Compound  Space group  Case  Theory  Surface energy [J m-2]
BaLaPtTe3  Cmcm  (010) surface  ML-r2SCAN  0.35